# Approximate values from a learned model for real and hypothetical materials (not calculations)

compound & theory & remark & ideal work of separation (W_sep) [J/m^2] \\
\hline
P4₂/mnm TaO₂(110) with a Fm3̄m BaF₂(111) overlayer & ML-r2SCAN+rVV10 & this method failed a lab check & 1.09 \\
Fm-3m LaN(100) on I4/mmm Cs2HgO2(110), fit 3 & ML-r2SCAN+rVV10 & this method failed a lab check & 0.55 \\
Fm3̄m Mg₂Sn(110) with a F4̄3m ZnTe(110) overlayer & ML-r2SCAN+rVV10 & this method failed a lab check & 1.08 \\
Pm3̄m CsPbCl₃(100) with a C2/m Sb₂AsS₂(201̄) overlayer & ML-r2SCAN+rVV10 & this method failed a lab check & 0.33 \\
I41/amd GdVO4(100) on P4/nmm TaMoN(001) & ML-r2SCAN+rVV10 & this method failed a lab check & 1.45 \\
P63/mmc Ti(10-10) on Fddd TiSi2(001) & ML-r2SCAN+rVV10 & this method failed a lab check & 4.46 \\
I4/mmm VNi₃(112) with a P3̄m1 CaMg₂Sb₂(0001) overlayer & ML-r2SCAN+rVV10 & this method failed a lab check & 2.12 \\
Amm2 BaTiO3(100) on Fm-3m KBr(100) & ML-r2SCAN+rVV10 & this method failed a lab check & 0.56 \\